Y₃Ta₄Ge₂ (C2/m); ML-r2SCAN; predicted band gap: 0.00 eV
Si0.8125Ge0.1875/Si0.125Ge0.875 on Si0.65625Ge0.21875Sn0.125(001); ML-HSE06+SOC (remark: this method failed a lab check); VBM of Si₀.₈₁₂₅Ge₀.₁₈₇₅ relative to Si₀.₁₂₅Ge₀.₈₇₅: -0.40 eV
β-In₀.₅Al₁.₅O₃/β-AlGa₀.₇₅In₀.₂₅O₃ heterojunction on a (010) β-Ga₂O₃ substrate; an ML model of a dielectric-dependent hybrid+SOC (remark: this method failed a lab check); CBM of β-AlIn₀.₂₅Ga₀.₇₅O₃ relative to β-Al₁.₅In₀.₅O₃: -0.19 eV
HfO₂-MgO-Al₂O₃ glass (molar ratio 89.1:7.3:3.6); ML-r²SCAN+rVV10 (remark: a learned potential made the glass); Young's modulus: 152 GPa